Machine-learning estimates, not calculations

According to surrogate HSE06, Au at a C site next to P at a Si site in 4H-SiC has a binding energy for E_F pinned at mid-gap of 1.56 eV.

At the ML-HSE06 level, the oxygen vacancy beside substitutional nitrogen on the oxygen sublattice in wurtzite BeO (space group P63mc) shows a pair binding energy (N_O(-1) + v_O(-2) → N_O–v_O(-3)) of -0.86 eV.